{"compound": "In₆B₃Te₉AsSe₃", "space_group": "P-1, triclinic", "method": "ML-r2SCAN+rVV10", "K0 [GPa]": 23}
{"compound": "boron phosphide (110) on top of AlInP₂(100) [zincblende (110)]", "method": "ML-r2SCAN+rVV10", "remark": "this method failed a lab check", "interface separation energy [J/m^2]": 1.6}
{"compound": "ScZrTi₂N₄", "space_group": "P2/m, monoclinic", "method": "ML-r2SCAN", "K0 [GPa]": 263}
{"compound": "PbNdFeTiO₆", "space_group": "P2/c, monoclinic", "method": "ML-r2SCAN+U", "effective mass (holes) [m0]": 1.4}
{"compound": "lanthanum diarsenide", "space_group": "Cc, monoclinic", "system": "substitutional Sn on the As site, at the allowed chemical potentials that minimize its formation energy", "method": "ML-r2SCAN with HSE06 band edges", "remark": "further charges may be stable", "formation energy with the Fermi level at midgap [eV]": 1.1}
{"compound": "MgP2O6", "space_group": "C2/m", "system": "Mg migration by the vacancy mechanism, charge: 2, path: the easiest", "method": "ML-HSE06 on a learned potential's paths", "Em [eV]": 1.5}
{"compound": "C₉H₁₃N₃S", "space_group": "P-1, triclinic", "method": "ML-r2SCAN+rVV10", "me* [m0]": 5}
{"compound": "NaYZn₂S₄(01-12) surface", "space_group": "P-3m1, trigonal", "method": "ML-r2SCAN+rVV10", "ionisation energy [eV]": 5.5}
{"compound": "In₂TeS", "space_group": "R3m, rhombohedral", "system": "substitutional N on the S site", "method": "ML-r2SCAN+rVV10 with HSE06 band edges", "remark": "further charges may be stable", "acceptor ionization energy (1−/0) [eV]": 0.1}
{"compound": "elemental iron", "space_group": "Fm-3m, cubic", "system": "Cd in dilute solid solution", "method": "ML-r2SCAN", "heat of solution with respect to the pure elemental solute [eV]": 1.8}
{"compound": "amorphous InTeS (atomic ratio In:Te:S = 51:13:36)", "method": "ML-r2SCAN+rVV10", "remark": "a learned potential made the glass", "gravimetric density [g/cc]": 5.5}
{"compound": "GeTiO4", "space_group": "Iba2", "method": "ML-r2SCAN", "K0 [GPa]": 195}